Values estimated by a neural network for known or invented materials

We ran ML-DD-r²SCANH with spin-orbit coupling on CsTeSe3 (P21/c) and found that its excess of the smallest direct bandgap over the fundamental bandgap at the DD-r2SCANH level is 0.236 eV. When Li5Rb27Si32 (P1) is calculated with ML-DD-r²SCANH, the excess of the smallest direct bandgap over the fundamental bandgap at the DD-r2SCANH level is 0.030 eV. When As3Mo2S7 (P-6) is calculated with ML-DD-r²SCANH with spin-orbit coupling, the excess of the smallest direct bandgap over the fundamental bandgap at the DD-r2SCANH level is 0.180 eV. When Cd2Zn2Na10O9 (P42/nmc) is calculated with ML-DD-r²SCANH with spin-orbit coupling, the excess of the smallest direct bandgap over the fundamental bandgap at the DD-r2SCANH level is 0.005 eV. We ran ML-DD-r²SCANH with spin-orbit coupling on HgAg2SiTeS3 (Cm) and found that its excess of the smallest direct bandgap over the fundamental bandgap at the DD-r2SCANH level is 0.198 eV. When Tl3PS4 (Pnma) is calculated with ML-DD-r²SCANH with spin-orbit coupling, the excess of the smallest direct bandgap over the fundamental bandgap at the DD-r2SCANH level is 0.069 eV. When KCN4HO5 (Cc) is calculated with ML-DD-r²SCANH with spin-orbit coupling, the excess of the smallest direct bandgap over the fundamental bandgap at the DD-r2SCANH level is 0.021 eV. When LiF (F-43m) is calculated with ML-DD-r²SCANH, the excess of the smallest direct bandgap over the fundamental bandgap at the DD-r2SCANH level is 0.018 eV. When Gd2SrSe4 (Pnma) is calculated with ML-DD-r²SCANH with spin-orbit coupling, the excess of the smallest direct bandgap over the fundamental bandgap at the DD-r2SCANH level is 0.000 eV. We ran ML-DD-r²SCANH with spin-orbit coupling on GeSeS (C2) and found that its excess of the smallest direct bandgap over the fundamental bandgap at the DD-r2SCANH level is 0.222 eV. We ran ML-DD-r²SCANH with spin-orbit coupling on SnK2S2 (Immm) and found that its excess of the smallest direct bandgap over the fundamental bandgap at the DD-r2SCANH level is 0.140 eV. We ran ML-DD-r²SCANH with spin-orbit coupling on CsLaZnS3 (Cmcm) and found that its excess of the smallest direct bandgap over the fundamental bandgap at the DD-r2SCANH level is 0.024 eV. When InCsH4 (Pnma) is calculated with ML-DD-r²SCANH with spin-orbit coupling, the excess of the smallest direct bandgap over the fundamental bandgap at the DD-r2SCANH level is 0.049 eV. We ran ML-DD-r²SCANH with spin-orbit coupling on TlNaBr4 (I41/a) and found that its excess of the smallest direct bandgap over the fundamental bandgap at the DD-r2SCANH level is 0.000 eV. We ran ML-DD-r²SCANH with spin-orbit coupling on Be2O3Na2 (P-3m1) and found that its excess of the smallest direct bandgap over the fundamental bandgap at the DD-r2SCANH level is 0.008 eV. When K3SiNO3Cl6 (P63/mmc) is calculated with ML-DD-r²SCANH, the excess of the smallest direct bandgap over the fundamental bandgap at the DD-r2SCANH level is 0.000 eV. We ran ML-DD-r²SCANH with spin-orbit coupling on KAlH3 (P21/c) and found that its excess of the smallest direct bandgap over the fundamental bandgap at the DD-r2SCANH level is 0.106 eV. When Nb5As7O30 (I422) is calculated with ML-DD-r²SCANH with spin-orbit coupling, the excess of the smallest direct bandgap over the fundamental bandgap at the DD-r2SCANH level is 0.012 eV. When Zn2O3H2 (P-3m1) is calculated with ML-DD-r²SCANH with spin-orbit coupling, the excess of the smallest direct bandgap over the fundamental bandgap at the DD-r2SCANH level is 0.005 eV. When Mg3La2N4 (P21/c) is calculated with ML-DD-r²SCANH with spin-orbit coupling, the excess of the smallest direct bandgap over the fundamental bandgap at the DD-r2SCANH level is 0.040 eV. When Sn7Zr3O20 (Cmmm) is calculated with ML-DD-r²SCANH with spin-orbit coupling, the excess of the smallest direct bandgap over the fundamental bandgap at the DD-r2SCANH level is 0.000 eV. When Pt3Rb2Se4 (Fmmm) is calculated with ML-DD-r²SCANH with spin-orbit coupling, the excess of the smallest direct bandgap over the fundamental bandgap at the DD-r2SCANH level is 0.062 eV. We ran ML-DD-r²SCANH with spin-orbit coupling on Mo3V2O14 (P21/m) and found that its excess of the smallest direct bandgap over the fundamental bandgap at the DD-r2SCANH level is 0.102 eV. We ran ML-DD-r²SCANH with spin-orbit coupling on RbFeC3N3 (Fm-3m) and found that its excess of the smallest direct bandgap over the fundamental bandgap at the DD-r2SCANH level is 0.080 eV. We ran ML-DD-r²SCANH with spin-orbit coupling on PbCaRbKBr6 (Cc) and found that its excess of the smallest direct bandgap over the fundamental bandgap at the DD-r2SCANH level is 0.028 eV. We ran ML-DD-r²SCANH on CdSmBaPSe2 (Pnma) (remark: 4f levels left out) and found that its excess of the smallest direct bandgap over the fundamental bandgap at the DD-r2SCANH level is 0.003 eV. We ran ML-DD-r²SCANH on MgSiN2 (I-42d) and found that its excess of the smallest direct bandgap over the fundamental bandgap at the DD-r2SCANH level is 0.189 eV. When ZnCuAgSiS4 (I-4) is calculated with ML-DD-r²SCANH with spin-orbit coupling, the excess of the smallest direct bandgap over the fundamental bandgap at the DD-r2SCANH level is 0.003 eV. We ran ML-DD-r²SCANH with spin-orbit coupling on Cs2Sb4S7 (C2/c) and found that its excess of the smallest direct bandgap over the fundamental bandgap at the DD-r2SCANH level is 0.074 eV. We ran ML-DD-r²SCANH with spin-orbit coupling on Al4SiSn3Ge4As4 (I212121) and found that its excess of the smallest direct bandgap over the fundamental bandgap at the DD-r2SCANH level is 0.059 eV. When Zn2Mg3Te5 (P21) is calculated with ML-DD-r²SCANH with spin-orbit coupling, the excess of the smallest direct bandgap over the fundamental bandgap at the DD-r2SCANH level is 0.000 eV. We ran ML-DD-r²SCANH on VLiO3 (R-3) and found that its excess of the smallest direct bandgap over the fundamental bandgap at the DD-r2SCANH level is 0.052 eV.